{"compound": "ordered Ge0.2Sn0.8C", "space_group": "I-4m2, tetragonal", "method": "ML-HSE06 hybrid DFT", "estimated band gap with spin-orbit coupling [eV]": 1.00}
{"compound": "ordered BeSe0.5S0.5", "space_group": "Pna21, orthorhombic", "method": "ML-r²SCAN + spin-orbit coupling", "conduction spin splitting [meV]": 0.0}